| crystal | functional | remark | energy per unit area required to separate the layers [J m-2] |
|---|---|---|---|
| bilayer Bi$_2$TeS$_2$ | ML-r²SCAN+rVV10 | this method failed a lab check | 0.278 |
| bilayer CrSe3 | ML-r²SCAN+rVV10 | this method failed a lab check | 0.367 |
| bilayer Ni2AsS2 | ML-r²SCAN+rVV10 | this method failed a lab check | 0.454 |
| bilayer CoSe | ML-r²SCAN+rVV10 | this method failed a lab check | 0.380 |